Machine-learning estimates, not calculations

* m-HfO2, extra N atom between lattice sites and an empty Hf lattice site on neighbouring sites: surrogate HSE06 (remark: shallow levels aren't counted) location of ε(-5/-7) above the valence band edge 4.33 eV